Surrogate-model predictions

With ML-predicted r²SCAN+rVV10, we obtain for Ag(100) on a ZrB$_{2}$(11$\bar{2}$0) substrate a work of separation of 2.57 J/m².

Calculations on CdP$_{2}$(010) on a BeS(110) substrate with ML-predicted r²SCAN+rVV10 yield a work of separation of 0.39 J/m².

Calculations on Pnma Ru4Si3(010) on P41212 SiO2(101) with ML-predicted r²SCAN+rVV10 (remark: this method failed a lab check: work of separation) yield a work of separation of 2.19 J/m².

With ML-predicted r²SCAN+rVV10, we obtain for P4/nmm InBi(001) on P4/nmm Ta2Se(001) a work of separation of 0.43 J/m².

Calculations on P4/mmm FePt(001) on P6/mmm SrPd5(10-10) with ML-predicted r²SCAN+rVV10 yield a work of separation of 3.78 J/m².

Calculations on Cmcm VB(001) on P6/mmm YGa2(11-20) with ML-predicted r²SCAN+rVV10 yield a work of separation of 3 J/m².

Calculations on Sb$_{2}$Te$_{2}$Se(0001) on a B(10$\bar{1}$1) substrate with ML-predicted r²SCAN+rVV10 yield a work of separation of 1.7 J/m².

With ML-predicted r²SCAN+rVV10, we obtain for NbP(001) on a cubic SrZrO$_{3}$(100) substrate (remark: this method failed a lab check: work of separation) a work of separation of 2.08 J/m².

Calculations on SrSn(111) on a ZnGa$_{2}$S$_{4}$(100) substrate with ML-predicted r²SCAN+rVV10 (remark: this method failed a lab check: work of separation) yield a work of separation of 1.03 J/m².

Calculations on Pb(100) on a TaO$_{2}$(100) substrate with ML-predicted r²SCAN+rVV10 yield a work of separation of 0.46 J/m².

Calculations on CoSi(100) on a LiGa(111) substrate with ML-predicted r²SCAN+rVV10 yield a work of separation of 1.73 J/m².

Calculations on Ru$_{4}$Si$_{3}$(001) on a CaCO$_{3}$(10$\bar{1}$1) substrate with ML-predicted r²SCAN+rVV10 (remark: this method failed a lab check: work of separation) yield a work of separation of 0.77 J/m².